Machine-learning estimates, not calculations

Task: estimate the ML-predicted r2SCAN+rVV10 result for Ir(111) on Re-ended ReB2(0001) (rhenium diboride structure) (remark: this method has passed no lab check, and failed one on pairs that react).
Answer: work of separation (WoS) 5.6 J/m²

Task: estimate the ML-predicted r2SCAN+rVV10 result for orthorhombic NiB (111)/tetragonal In (101).
Answer: work of interfacial separation 1.63 J/m²

Task: estimate the ML-predicted r2SCAN+rVV10 result for Al (001) bonded to SnO2 (101) (remark: this method failed a lab check: a work of adhesion's change between two substrates).
Answer: work of separation (WoS) 2.75 J/m²

Task: estimate the ML-predicted r2SCAN+rVV10 result for CuZn (110) bonded to Si-ended Mo3Si (110) (remark: this method has passed no lab check, and failed one on pairs that react).
Answer: work of separation (WoS) 2.7 J/m²

Task: estimate the ML-predicted r2SCAN+rVV10 result for cubic LiI (110)/tetragonal LiOH (001).
Answer: work of interfacial separation 0.27 J/m²

Task: estimate the ML-predicted r2SCAN+rVV10 result for tetragonal Pa (101)/cubic Cu3Au (110).
Answer: work of interfacial separation 3.88 J/m²

Task: estimate the ML-predicted r2SCAN+rVV10 result for cubic TaN (100)/tetragonal CdZnTe2 (001) [zincblende (100)] (remark: this method failed a lab check: work of separation).
Answer: work of interfacial separation 1.14 J/m²

Task: estimate the ML-predicted r2SCAN+rVV10 result for orthorhombic MoP2 (010)/SiO2 (001) [P41212] (remark: this method failed a lab check: work of separation).
Answer: work of interfacial separation 1.84 J/m²